Machine-learning estimates, not calculations

Q: What does ML-r2SCAN give for the +2 state of Ge(i) in AlN (wurtzite)?
A: The hopping barrier for long-range diffusion is 0.99 eV.

Q: What does surrogate HSE06 give for N migration by the interstitial mechanism in ZrO2 [P21/c] (monoclinic, charge +5)?
A: The migration barrier is 1.58 eV.

Q: What does ML-r2SCAN give for vacancy-mediated Br diffusion in GaP [F-43m] (zinc-blende, on P's site, paired with a vacancy of P, charge +3)?
A: The hopping barrier for long-range diffusion is 2.61 eV.

Task: estimate the ML-r2SCAN result for the Ru_Si-V_Si pair in fluorite-type CoSi2.
Answer: migration barrier 2.23 eV